formula & symmetry & theory & predicted band gap Eg [eV] \\
\hline
Na4CoGe2Te6 & C2 & ML-HSE06 & 1.76 \\